Output of a DFT surrogate for materials that may not exist (not first-principles results):

Calculations on Ba3FeNiPO4F8 (space group P3) with ML-hybrid DFT (HSE06) yield a refractive index anisotropy (Δn) of 0.041.
Calculations on F6 Li1 Mg1 Rh1 (space group P-1, #2) with ML-DFT (r2SCAN) yield a refractive index anisotropy (Δn) of 0.054.
With ML-r²SCAN+U and HSE06, we obtain for Cu3 O4 Ti1 (space group C2/m, #12) a refractive index anisotropy (Δn) of 0.321.
Calculations on Ba3Ti2O7 (space group I4/mmm) with ML-r²SCANh, of the electrons alone, at long wavelengths yield a refractive index anisotropy (Δn) of 0.060.
With ML-hybrid DFT (HSE06), we obtain for As3 Li4 O13 Y3 (space group P2_1/c, #14) a refractive index anisotropy (Δn) of 0.031.
With ML-hybrid DFT (HSE06), we obtain for Ag2 Cd1 Se2 Si1 Te2 (space group Fmm2, #42) a refractive index anisotropy (Δn) of 0.089.
Calculations on Fe1 I5 Tl3 (space group P2_1/m, #11) with ML-hybrid DFT (HSE06) yield a refractive index anisotropy (Δn) of 0.065.
With ML-HSEsol, of the electrons alone, at long wavelengths, we obtain for Ag1 Au4 Br1 I4 (space group I2_12_12_1, #24) a refractive index anisotropy (Δn) of 0.167.
Calculations on Ba2 Bi1 Sb1 Sr1 (space group P3m1, #156) with ML-r²SCAN and r²SCAN+rVV10 yield a refractive index anisotropy (Δn) of 0.065.
With ML-hybrid DFT (HSE06), we obtain for H5 Ni16 O41 V9 (space group P-1, #2) a refractive index anisotropy (Δn) of 0.045.
Calculations on Ge1 O3 Y1 (space group P2_1/c, #14) with ML-DFT (r2SCAN) yield a refractive index anisotropy (Δn) of 0.053.
With ML-DFT (r2SCAN), we obtain for C1 Fe3 O15 Sr10 (space group P1, #1) a refractive index anisotropy (Δn) of 0.116.
With ML-hybrid DFT (HSE06), we obtain for Ag1 K2 Se4 Ta1 (space group Fddd, #70) a refractive index anisotropy (Δn) of 0.238.
Calculations on Ga3 Mn2 O14 Pb3 Sb1 (space group P321, #150) with ML-hybrid DFT (HSE06) yield a refractive index anisotropy (Δn) of 0.046.
With ML-hybrid DFT (HSE06), we obtain for indium monoxide (space group Imm2, #44) a refractive index anisotropy (Δn) of 0.345.
Calculations on As5 H3 Mg1 O2 Si5 (space group P2_1/c, #14) with ML-r²SCAN, of the electrons alone, at long wavelengths yield a refractive index anisotropy (Δn) of 0.397.